Values estimated by a neural network for materials that may not exist (not first-principles results).

| crystal | method | result |
|---|---|---|
| rock-salt LiF(100)/trigonal SiO₂(101̄0), lattice match 2 | ML-r2SCAN+rVV10 with HSE06 band edges | valence band step from SiO₂ to LiF -1.43 eV |
| orthorhombic AlInN₂(010) [wurtzite (10-10)]/tetragonal CuGaSe₂(101) | ML-r2SCAN+rVV10 with HSE06 band edges | valence band step from CuGaSe₂ to AlInN₂ -1.07 eV |